{"compound": "amorphous Si69Al31 oxynitride with 13% N", "method": "ML-r2SCAN meta-GGA", "remark": "a learned potential made the glass", "formation energy [eV/atom]": -2.67}
{"compound": "orthorhombic Cu2 Ge1 S4 Zn1", "space_group": "#31", "system": "aluminum-for-germanium substitution (Al_Ge)", "method": "ML-r2SCAN with HSE06 band edges", "remark": "further charges may be stable", "transition level above valence band (0/-1) [eV]": 0.08}